Rough figures, taken from calculations and perturbed at random

Crystal & Space group & System & Functional & Remark & Result \\
\hline
CaF2 & Fm-3m & interstitial In atoms in the +3 charge state, fluorite-type & approximate r2SCAN & r2SCAN's barrier changed by -0.52 eV from the smaller supercell to the larger, so it may not be converged in the cell's size; In r2SCAN a form with the displaced host atom further from the guest, or the host further rearranged, lies up to 0.4 eV below the lowest compact form; The lowest form's or the saddle's largest moves, in the smaller cell and then in HSE06, add up to over 0.8 Å, so HSE06's value is less sure & rate-limiting migration barrier (in all three dimensions) 2.72 eV \\
4H-SiC & - & B_C substitutional defect and B substituting for C on neighbouring sites & approximate HSE06 & - & reaction energy gain for B_C(-1) + B_C(0) → B_C–B_C(-1) 0.14 eV \\
monoclinic Ga2O3 & - & N_O-Zn_Ga pair & approximate HSE06 & - & association energy for N_O(-1) + Zn_Ga(-1) → N_O–Zn_Ga(-2) -1.03 eV \\
monoclinic ZrO2 & P21/c & nearest-neighbor pair of substitutional Y on the Zr sublattice and a Si_Zr substitution & approximate HSE06 & some electrons of Si_Zr–Y_Zr(-3) may be the host's own; some electrons of Si_Zr(-2) may be the host's own & defect-pair binding energy for Si_Zr(-2) + Y_Zr(-1) → Si_Zr–Y_Zr(-3) -0.17 eV \\